In place of calculations or measurements, all entries below give a machine-learned model's estimate of what the named method would yield. Some random noise has been added.

System: a film of TiAl(101) on HfO$_2$(110) (polar orthorhombic hafnia structure) with manganese at a dose of 8.2e14 cm^-2 at the interface (remark: this method failed a lab check: a work of adhesion's change between two substrates); functional: ML-predicted r²SCAN+rVV10; work of adhesion (energy per area to part the interface into relaxed surfaces, leaving the impurity where the energy is lower): 2.1 J/m2.
The value we adopt for the ML-predicted r²SCAN+rVV10 relaxed separation work (lower of the values for leaving the impurity on the film or on the substrate) of the Ag(111)-on-Ru-terminated RuSi(111) (caesium chloride type) interface carrying 13.7 atoms of magnesium per square nanometre (remark: this method has passed no lab check, and failed one on pairs that react) is 2.4 J/m2.
ML-predicted r2SCAN meta-GGA predicts the relaxed work of separation for a film of Al$_3$Sc(111) on WSi$_2$(001) (molybdenum disilicide type) with an amount of chlorine equivalent to 0.50 ML at the interface (remark: not checked against measurements) to be 0.05 J/m2.
The ML-predicted r2SCAN meta-GGA functional places the work of separation after relaxation for the Ir(001)/Pd$_2$Si(0001) (Fe2P type) interface after the addition of an amount of chlorine equivalent to 1/3 ML (remark: not checked against measurements) at 0.9 J/m2.
The short answer is that the ML-predicted r2SCAN meta-GGA relaxed work of separation for the Cu(001)/VSi-terminated V$_3$Si(001) (A15 type) stack with 5.7 atoms of hydrogen per square nanometre between the layers (remark: not checked against measurements) is about 2.42 J/m2.
Here the work of separation after relaxation for an interface holding 1.0e15 sulfur atoms per square centimetre between Ag(001) and Ti-terminated Ti$_5$Si$_3$(0001) (Mn5Si3 type) (remark: this method has passed no lab check, and failed one on pairs that react) is given by ML-predicted r²SCAN+rVV10 as 1.0 J/m2.
The predicted relaxed separation work (lower of the values for leaving the impurity on the film or on the substrate) for CuPd(110) bonded to ZnGa$_2$O$_4$(001) (spinel type) with fluorine at an areal density of 7.2 nm^-2 in between (remark: not checked against measurements), using ML-predicted r2SCAN meta-GGA, is 0.7 J/m2.
Turning to Mg(0001) bonded to NbC(001) (rock salt type) with boron impurities at 6.4e14 cm⁻² in between (remark: this method has passed no lab check, and failed one on pairs that react), the ML-predicted r²SCAN+rVV10 relaxed work of adhesion amounts to 1.9 J/m2.
Q: What is the ML-predicted r²SCAN+rVV10 work of separation after relaxation for Mo(110) on HfO$_2$(100) (polar orthorhombic hafnia structure) with 7.9e14 atoms/cm² of hydrogen where the two meet (remark: this method failed a lab check: a work of adhesion's change between two substrates)? A: about 1.6 J/m2.
Note on an overlayer of Cr(110) on TaN-terminated TaN(11$\bar{2}$1) (ε-TaN structure) with 2.9 atoms of fluorine per square nanometre at the buried interface (remark: not checked against measurements): interfacial work of separation (both surfaces relaxed, impurity retained by the one that binds it more strongly) with ML-predicted r2SCAN meta-GGA is about 2.9 J/m2.
At the ML-predicted r²SCAN+rVV10 level, the relaxed work of separation (impurity left on the energetically preferred surface) for Re(0001) bonded to Hf-terminated SrHfO$_3$(010) (orthorhombic perovskite type) with fluorine at 10.0 atoms per nm² in between (remark: this method failed a lab check: a work of adhesion's change between two substrates) is 1.59 J/m2.
System: Mo(110) on Co-terminated CoSi(111) (FeSi type) with 4.0 carbon atoms per square nanometre between them (remark: this method has passed no lab check, and failed one on pairs that react); functional: ML-predicted r²SCAN+rVV10; interfacial work of separation: about 4.2 J/m2.
In the ML-predicted r²SCAN+rVV10 description of HfO$_2$(111) (baddeleyite structure) covered first with 1.2e15 atoms/cm² of manganese and then with Cu(111) (remark: this method failed a lab check: a work of adhesion's change between two substrates), the impurity-modified work of separation is about 1.94 J/m2.
